{"formula": "Na3Tl2GaTeO8", "sg": "P-3m1", "xc": "ML-r2SCAN meta-GGA", "electron band mass [mₑ]": 0.4}
{"formula": "TlTiSe2", "sg": "R-3m", "xc": "ML-HSE06 hybrid DFT", "predicted E_gap [eV]": 0.0}
{"formula": "(HfO2)0.518(ZrO2)0.311(TiO2)0.135(Al2O3)0.036 glass", "xc": "ML-r2SCAN+rVV10", "remark": "a learned potential made the glass", "mass per unit volume [g/cc]": 7.3}
{"formula": "monoclinic EuNi2Si2", "sg": "P2_1/c", "case": "interchange of one Ni atom and one Si atom, charge: 0", "xc": "ML-r2SCAN meta-GGA", "antisite pair formation energy (nearby sites) [eV]": 1.9}
{"formula": "Cu3(PO4)2·8H2O", "sg": "C2/m", "xc": "ML-r2SCAN+U+rVV10 and HSE06", "static dielectric constant": 5.9}
{"formula": "(21-31) hexagonal Mg3AsP2 surface", "sg": "P-62m", "xc": "ML-r2SCAN+rVV10", "surface energy [J/m^2]": 0.9}
{"formula": "orthorhombic PdZrSe5", "sg": "Cmcm", "xc": "ML-HSE06 hybrid DFT", "predicted E_gap [eV]": 0.0}
{"formula": "monoclinic TaMn8Sn8W7", "sg": "Pm", "xc": "ML-r2SCAN meta-GGA", "enthalpy of formation [eV per atom]": 0.1}
{"formula": "(Bi2O3)0.63(Ta2O5)0.37 glass", "xc": "ML-r2SCAN with HSE06's shift", "remark": "a learned potential made the glass; this method failed a lab check", "predicted E_Tauc [eV]": 3.7}
{"formula": "tetragonal Rb2NaHTe", "sg": "P4/mmm", "xc": "ML-HSE06 hybrid DFT", "predicted E_gap [eV]": 3.2}
{"formula": "Zn57Hf11Se32 glass (at.%)", "xc": "ML-r2SCAN meta-GGA", "remark": "a learned potential made the glass", "static relative permittivity εr": 16}
{"formula": "IrSbSe", "sg": "P213", "case": "(100) surface, from the bulk band edges", "xc": "ML-HSE06 hybrid DFT", "E_vac − E_VBM [eV]": 5.7}
{"formula": "Ba2NiAl2", "sg": "P4/mmm", "xc": "ML-r2SCAN meta-GGA", "predicted E_gap [eV]": 0.0}
{"formula": "crystalline Ta3HfN4 on amorphous HfO2", "xc": "ML-r2SCAN meta-GGA", "remark": "a learned potential made the glass; this method failed a lab check", "EWF [eV]": 4.5}
{"formula": "Mg8PtCu2", "sg": "C2/m", "case": "Pt and Mg on each other's sites, charge: 0", "xc": "ML-r2SCAN meta-GGA", "antisite pair formation energy (nearby sites) [eV]": 1.5}
{"formula": "Na8SrCa3Zn4As8", "sg": "Pmc21", "xc": "ML-r2SCAN meta-GGA", "predicted E_gap [eV]": 0.8}
{"formula": "(100) cubic CrMnPtZn surface", "sg": "F-43m", "xc": "ML-r2SCAN meta-GGA", "work function Φ [eV]": 4.1}
{"formula": "trigonal Sr4Mg3Mn4Sb6O28", "sg": "P3m1", "case": "neutral V_O, O-rich", "xc": "ML-r2SCAN meta-GGA", "formation enthalpy [eV]": 2.7}
{"formula": "(01-1) triclinic C7H9AuN4S2 surface", "sg": "P-1", "xc": "ML-r2SCAN meta-GGA", "E_vac − E_VBM [eV]": 5.8}
{"formula": "(001) tetragonal Ir2GaAg surface", "sg": "P4/mmm", "xc": "ML-DFT (PBEsol)", "work function Φ [eV]": 4.1}
{"formula": "Mg3CaO4", "sg": "R3m", "xc": "ML-B3LYP", "remark": "without LO-TO splitting", "highest Γ-point phonon frequency [cm⁻¹]": 650}
{"formula": "orthorhombic gold sesquioxide", "sg": "Fdd2", "case": "Cu_i", "xc": "ML-r2SCAN with HSE06 band edges", "remark": "further charges may be stable", "(0/+) thermodynamic transition level above the valence band edge [eV]": 2.2}
{"formula": "(10-1) monoclinic iron metagermanate surface", "sg": "C2/c", "xc": "ML-r2SCAN meta-GGA", "E_vac − E_VBM [eV]": 4.6}
{"formula": "amorphous Ge59Al41 oxynitride with 11% N", "xc": "ML-r2SCAN meta-GGA", "remark": "a learned potential made the glass", "predicted Eg including tail states [eV]": 3.1}
{"formula": "CuAl on CdS(0001)", "xc": "ML-r2SCAN with HSE06 band edges", "remark": "this method failed a lab check", "barrier height ΦBn [eV]": -0.1}
{"formula": "YAg/GaSb(100)", "xc": "ML-r2SCAN with HSE06 band edges", "remark": "this method failed a lab check", "barrier height ΦBn [eV]": 0.1}
{"formula": "YNi5/O-terminated diamond(111)", "xc": "ML-r2SCAN with HSE06 band edges", "remark": "this method failed a lab check", "barrier height ΦBn [eV]": 4.2}
{"formula": "BiLuO3/KTa0.5Nb0.5O3 on PrScO3(001)", "xc": "an ML model of a dielectric-dependent hybrid+SOC", "remark": "this method failed a lab check", "ΔEv (first layer relative to the second layer) [eV]": 0.9}
{"formula": "a-ZrO2–crystalline W3YC4 interface", "xc": "ML-r2SCAN meta-GGA", "remark": "a learned potential made the glass; this method failed a lab check", "EWF [eV]": 3.9}
{"formula": "trigonal HfSn2Ge4S4", "sg": "P3_121", "xc": "ML-r2SCAN+rVV10", "shear modulus [GPa]": 27}
{"formula": "tetragonal AgAlP4O8", "sg": "I-4m2", "xc": "ML-r2SCAN meta-GGA", "predicted E_gap [eV]": 3.4}
{"formula": "Ca7Ni4Sb13", "sg": "P4/m", "xc": "ML-r2SCAN meta-GGA", "plasma energy ħω_p [eV]": 3.4}